Estimated by a model fitted to DFT

Crystal & Symmetry & Case & Method & Result \\
\hline
4H-SiC & P63mc & Zn at a site normally held by Si directly beside the O_i defect & ML-estimated HSE06 & binding energy (positive if they attract) (between neutral defects) 1.44 eV \\
corundum (Al2O3) & - & interstitial N beside C replacing an Al atom & surrogate HSE06 & binding energy at E_F = mid-gap 3.39 eV \\
baddeleyite-type HfO2 & - & 1NN complex of one Se atom in place of a host O atom with one Al atom in place of a host Hf atom & estimated HSE06 & binding energy (positive if they attract) (Al_Hf(-1) + Se_O(0) → Al_Hf–Se_O(-1)) 1.36 eV \\
wurtzite GaN & P63mc & hafnium in place of one gallium atom paired with substitutional molybdenum on the gallium sublattice & ML-HSE06 & energy gain upon Hf_Ga(+1) + Mo_Ga(0) + e⁻ → Hf_Ga–Mo_Ga(0) 0.34 eV \\
monoclinic ZrO2 & P21/c & single Ga atom replacing Zr with S at a site normally held by O as its nearest neighbour & ML-estimated HSE06 & energy released by the reaction Ga_Zr(-1) + S_O(+2) → Ga_Zr–S_O(+1) 1.82 eV \\